# Properties predicted by machine learning for real and hypothetical materials (not calculations)

With ML-r2SCAN meta-GGA, we obtain for Ag3SnTe4 in P6/mmm, no. 191 an elastic stiffness constant C13 of 43 GPa.
Calculations on SmMnC2 in Pnma, no. 62 with ML-r2SCAN meta-GGA yield an elastic stiffness constant C13 of 85 GPa.
Calculations on Ba8CdSb3AsP2 in P21/c, no. 14 with ML-r2SCAN+rVV10 yield an elastic stiffness constant C13 of 21 GPa.
With ML-r2SCAN meta-GGA, we obtain for Ca6YIn8Au in P4/mmm, no. 123 an elastic stiffness constant C13 of 35 GPa.
With ML-r2SCAN meta-GGA, we obtain for CrAlSi in P3212, no. 153 an elastic stiffness constant C13 of 59 GPa.
With ML-r2SCAN meta-GGA, we obtain for TaPt5Cu2 in I4/mmm, no. 139 an elastic stiffness constant C13 of 203 GPa.
Calculations on Dy7Ir2As2 in Imm2, no. 44 with ML-r2SCAN meta-GGA yield an elastic stiffness constant C13 of 57 GPa.
Calculations on CaTiO3 in Cmcm, no. 63 with ML-r2SCAN meta-GGA yield an elastic stiffness constant C13 of 111 GPa.
With ML-r2SCAN+rVV10 and r2SCAN, we obtain for AgZnInTe3 in Pmn21 an elastic stiffness constant C13 of 33 GPa.
With ML-r2SCAN meta-GGA, we obtain for Mg2Pd2Ga3 in C2/m, no. 12 an elastic stiffness constant C13 of 60 GPa.
Calculations on Cr3CoSn3F14 in P21 with ML-r2SCAN+U yield an elastic stiffness constant C13 of 23 GPa.
Calculations on LaYGa10Se18 in P1, no. 1 with ML-r2SCAN meta-GGA yield an elastic stiffness constant C13 of 21 GPa.
Calculations on SmTi15CoSi3Sb in Pmmm, no. 47 with ML-r2SCAN meta-GGA yield an elastic stiffness constant C13 of 76 GPa.
With ML-r2SCAN meta-GGA, we obtain for Ge3Ir2O3 in R-3, no. 148 an elastic stiffness constant C13 of 102 GPa.
Calculations on F2PdZnAl6 in R-3m, no. 166 with ML-r2SCAN meta-GGA yield an elastic stiffness constant C13 of 53 GPa.
Calculations on Ba2Pt4NiIn3 in P-4m2, no. 115 with ML-r2SCAN meta-GGA yield an elastic stiffness constant C13 of 75 GPa.
Calculations on NbV2S4 in P21/m, no. 11 with ML-r2SCAN meta-GGA yield an elastic stiffness constant C13 of 42 GPa.
Calculations on Ti4Te5S in C2/m, no. 12 with ML-r2SCAN meta-GGA yield an elastic stiffness constant C13 of 26 GPa.
Calculations on Cs5Zr2Ti2SiGe4 in Pc, no. 7 with ML-r2SCAN meta-GGA yield an elastic stiffness constant C13 of 10 GPa.
Calculations on SrCaMgAs2 in Cmc21 with ML-r2SCAN+rVV10 yield an elastic stiffness constant C13 of 26 GPa.
Calculations on Gd4CoAsSe2 in P2/m, no. 10 with ML-r2SCAN meta-GGA yield an elastic stiffness constant C13 of 48 GPa.
With ML-r2SCAN meta-GGA, we obtain for Sc6CoRu2 in I4/mmm, no. 139 an elastic stiffness constant C13 of 52 GPa.
With ML-r2SCAN meta-GGA, we obtain for Y2SbRh3 in P-3m1, no. 164 an elastic stiffness constant C13 of 99 GPa.
Calculations on Y2Ir3AgAs4 in Aem2, no. 39 with ML-r2SCAN meta-GGA yield an elastic stiffness constant C13 of 119 GPa.